ML-r²SCAN predicts that Ba₃Sr₃Ta₄Pb₂O₁₈ [No. 159] has a mean electron mass of 1.10 m_e.
ML-r2SCAN+U predicts that Cu₅Ni₅Mo₁₄O₅₂ [No. 3] has a mean electron mass of 14.3 m_e.
ML-r²SCAN predicts that Na2CaMgCd2Ag2F12 [Pmm2] has a mean electron mass of 0.56 m_e.
ML-r2SCAN+U gives CaYNiF₇ [No. 62] a mean electron mass of 32 m_e.